Al2Pd4Rh2Au [Fmmm, orthorhombic] was studied in ML-r²SCAN, where its elastic stiffness C12 equals 161 GPa. Within ML-r2SCAN+rVV10, Au3NbTe4 [P-43m, cubic] (calculated at 300 K) is found to have a lattice thermal diffusivity (D_lat) of 1.79 mm²/s.